Estimates for ideal, clean interfaces

orthorhombic nickel germanide (011) on an orthorhombic dicalcium silicate (110) substrate by ML-r2SCAN+rVV10 (remark: this method failed a lab check: work of separation) → ideal work of separation 0.76 J/m2
cobalt(0001) deposited on polar orthorhombic hafnia-structured hafnium oxide (100) by ML-r2SCAN+rVV10 (remark: this method failed a lab check: a work of adhesion's change between two substrates) → ideal work of separation 1.44 J/m2
hexagonal Ta4AlC3(0001) on a B1 lithium hydride (100) substrate by ML-r2SCAN+rVV10 (remark: this method failed a lab check: work of separation) → ideal work of separation 1.98 J/m2
P3121 BiPO4(0001) on Fd-3m Si(111) by ML-r2SCAN+rVV10 → ideal work of separation 1.89 J/m2
tetragonal tantalum dioxide (110) on a trigonal zirconium disulfide (0001) substrate by ML-r2SCAN+rVV10 (remark: this method failed a lab check: work of separation) → ideal work of separation 0.49 J/m2
orthorhombic scandium digermanide (010) on an α-Ti3SiC2(0001) substrate by ML-r2SCAN+rVV10 → ideal work of separation 4.74 J/m2
trigonal platinum diselenide (0001) on a hexagonal zirconium(0001) substrate by ML-r2SCAN+rVV10 → ideal work of separation 2.39 J/m2
B2 thorium monotelluride (110) on a cubic ZrMo2(110) substrate by ML-r2SCAN+rVV10 → ideal work of separation 2.83 J/m2
tetragonal InGaP2(100) [zincblende (110)] on a cubic gallium arsenide (110) substrate by ML-r2SCAN+rVV10 → ideal work of separation 1.81 J/m2
fcc copper(111) on a titanium disilicide (010) (Cmcm) substrate by ML-r2SCAN+rVV10 → ideal work of separation 3.18 J/m2
B2 LiTl(100) on a cubic cadmium selenide (110) substrate by ML-r2SCAN+rVV10 (remark: this method failed a lab check: work of separation) → ideal work of separation 0.94 J/m2
cubic trivanadium silicide (100) on a B2 SmRh(100) substrate by ML-r2SCAN+rVV10 → ideal work of separation 4.4 J/m2
hexagonal vanadium phosphide (10-10) on a tetragonal dicobalt boride (211) substrate by ML-r2SCAN+rVV10 → ideal work of separation 3.54 J/m2
tantalum nitride (10-10) (P-62m) on a cubic hafnium dodecaboride (111) substrate by ML-r2SCAN+rVV10 → ideal work of separation 5.05 J/m2
AlB2-type ytterbium disilicide (11-20) on a zircon-type calcium chromate (100) substrate by ML-r2SCAN+rVV10 (remark: this method failed a lab check: work of separation) → ideal work of separation 1.2 J/m2
cubic ruthenium aluminide (111) on a monoclinic hafnium triselenide (001) substrate by ML-r2SCAN+rVV10 (remark: this method failed a lab check: work of separation) → ideal work of separation 2.24 J/m2